README: all listed values are machine-learned estimates of what the stated method would give and should not be cited as calculations or measurements. Some random noise has been added.

In surrogate HSE06, the binding energy (> 0 is attractive) for neutral defects associated with Hf on Y's site next to interstitial Ru in cubic Y2O3 (Ia-3) is 0.7 eV.
With surrogate HSE06, the binding energy (positive if they attract) (between neutral defects) for the In_Ge–S_Ge center in zinc-blende Si0.5Ge0.5 (ordered arrangement of the alloy atoms) is about 1.6 eV.
The surrogate HSE06 prediction for the binding energy (positive if they attract) (between neutral defects) of a tantalum–strontium defect pair (Ta_i–Sr_Si) in diamond cubic elemental silicon (Fd-3m) is 2.7 eV.
Note that the surrogate r2SCAN interface segregation energy for interstitial Co at the Ge(001) face beneath a layer of TiPt₃ (relaxed from COD 1539263) (remark: an idealized interface) is -0.9 eV.
The surrogate HSE06 prediction for the binding energy (positive if they attract) (between neutral defects) of a Sc–Au defect pair (Sc_Si–Au_i) in elemental silicon-I is about 2.8 eV.
In surrogate r2SCAN+rVV10, the relaxed work of separation (cost per unit area of detaching the film, with the impurity on the more favourable face) associated with Ru(0001) on IrSi(011) with N at 0.46 monolayer coverage where the two meet (remark: this method has passed no lab check, and failed one on pairs that react) is 2.20 J m-2.
At the surrogate r2SCAN+rVV10 level, the relaxed separation energy per unit area for the interface between Bi(0001) and LaScO₃(010) containing 9.9 Zr atoms per square nanometre (remark: this method failed a lab check: a work of adhesion's change between two substrates) is about 2.1 J m-2.
As for a substitutional S atom at the junction of NiGe and SiGe(110) (remark: an idealized interface), the segregation energy with surrogate r2SCAN comes out at about -2.2 eV.
Evaluating the interface segregation energy (referenced to the dopant inside the semiconductor, negative if the best interface site attracts it) for the W interstitial sitting between the ZrNi₂Si₂ film and the Si(001) surface (remark: an idealized interface) with surrogate r2SCAN gives -2.1 eV.
Our surrogate r2SCAN estimate of the bulk-to-interface transfer energy (dopant energy at the best interface site minus that in the semiconductor) for a single Ag interstitial at the plane of contact between TaN and Si(111) (remark: an idealized interface) is about -1.4 eV.
According to surrogate r2SCAN+rVV10, the work of separation after relaxation for W-terminated W₂B(001) covered first with C impurities at 9.7e14 cm⁻² and then with Pd(001) (remark: this method has passed no lab check, and failed one on pairs that react) equals about 3.98 J m-2.
For the relaxed work of separation (cost per unit area of detaching the film, with the impurity on the more favourable face) for Ag(111) on OsO₂(101) with a sheet density of 1.0e15 F atoms per cm² between them (remark: this method has passed no lab check, and failed one on pairs that react), the surrogate r2SCAN+rVV10 value is about 2.2 J m-2.
Modelling the In_Ge-Cl_i complex in diamond-cubic germanium with surrogate HSE06, one finds that the binding energy (positive if they attract) (between neutral defects) is about 0.75 eV.
